Rough figures, taken from calculations and perturbed at random

Calculations on N on the O site paired with Si substituting for Hf in o-HfO2 (space group Pca21) with approximate HSE06 yield a neutral binding energy of 0.25 eV.